Machine-learning estimates, not calculations

According to estimated r²SCAN+rVV10, cubic lanthanum(110) grown on cadmium telluride (110) (remark: this method failed a lab check: work of separation) has a work of separation of 2 J/m^2. At the estimated r²SCAN+rVV10 level, CuMnAs(001) grown on zirconium disilicide (001) shows a work of separation of 3 J/m^2.